ZnGa4As4S (R3m) | ML-r²SCAN, quasi-harmonic to first order | mean linear thermal expansion at 300 K by r2SCAN: 7.0 10⁻⁶/K
NdPO4 (P21/c) | ML-r²SCAN, quasi-harmonic to first order | mean linear thermal expansion at 300 K by r2SCAN: 7.8 10⁻⁶/K
Ca3LaZnGa6Pd2 (P63mc) | ML-r2SCAN | mean linear thermal expansion at 300 K: 15.7 ppm/K
LuYSi2O7 (C2) | ML-r²SCAN, quasi-harmonic to first order | mean linear thermal expansion at 300 K by r2SCAN: 1.7 10⁻⁶/K
Pb3Se2S (P3m1) | ML-r²SCAN+rVV10 | mean linear thermal expansion at 300 K: 16.5 ppm/K
Sc10Zn6Fe2B (P2/m) | ML-r²SCAN, quasi-harmonic to first order | mean linear thermal expansion at 300 K by r2SCAN: 12.1 10⁻⁶/K
BaCe4O8 (P-1) | ML-r²SCAN+U | mean linear thermal expansion at 300 K: 10.3 ppm/K
Nb3Mo2C (Cmcm) | ML-r²SCAN, quasi-harmonic to first order | mean linear thermal expansion at 300 K by r2SCAN: 5.2 10⁻⁶/K
Sr5CoBi2 (Pbam) | ML-r²SCAN, quasi-harmonic to first order | mean linear thermal expansion at 300 K by r2SCAN: 17.2 10⁻⁶/K
Ba3Cr3Sn2S9 (Cmm2) | ML-r²SCAN, quasi-harmonic to first order | mean linear thermal expansion at 300 K by r2SCAN: 15.8 10⁻⁶/K
TiAlNi2 (Amm2) | ML-r²SCAN, quasi-harmonic to first order | mean linear thermal expansion at 300 K by r2SCAN: 10.3 10⁻⁶/K
Mg2CrGe3 (I4) | ML-r2SCAN | mean linear thermal expansion at 300 K: 19.6 ppm/K
SrAu2S2 (I41/amd) | ML-r²SCAN+rVV10 | mean linear thermal expansion at 300 K: 10.3 ppm/K
Gd5Sn3 (Pnma) | ML-r²SCAN, quasi-harmonic to first order | mean linear thermal expansion at 300 K by r2SCAN: 11.6 10⁻⁶/K
Ni3SiGe6 (I4/mmm) | ML-r²SCAN, quasi-harmonic to first order | mean linear thermal expansion at 300 K by r2SCAN: 15.5 10⁻⁶/K
Ti12BeCdN8 (P4/nmm) | ML-r²SCAN, quasi-harmonic to first order | mean linear thermal expansion at 300 K by r2SCAN: 7.0 10⁻⁶/K
SrCaSiO4 (Cm) | ML-r2SCAN | mean linear thermal expansion at 300 K: 11.4 ppm/K
Ti3SnC (Pm-3m) | ML-r2SCAN | mean linear thermal expansion at 300 K: 6.6 ppm/K
Fe2Al2Si (P-3m1) | ML-r²SCAN, quasi-harmonic to first order | mean linear thermal expansion at 300 K by r2SCAN: 9.8 10⁻⁶/K
Y3TaC4 (Pm-3m) | ML-r2SCAN | mean linear thermal expansion at 300 K: 8.4 ppm/K
Na4LiCe3S8 (R-3m) | ML-r²SCAN, quasi-harmonic to first order | mean linear thermal expansion at 300 K by r2SCAN: 22.3 10⁻⁶/K
Rh3BaGe6 (I4/mmm) | ML-r²SCAN, quasi-harmonic to first order | mean linear thermal expansion at 300 K by r2SCAN: 12.8 10⁻⁶/K
TiN2 (I4/mmm) | ML-r2SCAN | mean linear thermal expansion at 300 K: 9.1 ppm/K
SrAgP (P63/mmc) | ML-r2SCAN | mean linear thermal expansion at 300 K: 14.6 ppm/K
La2AlGe2 (C2/c) | ML-r2SCAN | mean linear thermal expansion at 300 K: 12.0 ppm/K
W2C (P63/mmc) | ML-r2SCAN | mean linear thermal expansion at 300 K: 4.7 ppm/K
SmCoSb2 (P4/nmm) | ML-r²SCAN, quasi-harmonic to first order | mean linear thermal expansion at 300 K by r2SCAN: 13.8 10⁻⁶/K
Cr2TeO5 (Cmc21) | ML-r2SCAN | mean linear thermal expansion at 300 K: 6.6 ppm/K
SnV2Br6 (P-31m) | ML-r²SCAN+rVV10, quasi-harmonic to first order | mean linear thermal expansion at 300 K by r2SCAN: 19.6 10⁻⁶/K
MgRh2Ru2 (I4/mmm) | ML-r2SCAN | mean linear thermal expansion at 300 K: 9.1 ppm/K
AgMn3Si4 (P21/m) | ML-r2SCAN | mean linear thermal expansion at 300 K: 13.7 ppm/K
ThTi6N2 (P-421m) | ML-r2SCAN | mean linear thermal expansion at 300 K: 6.5 ppm/K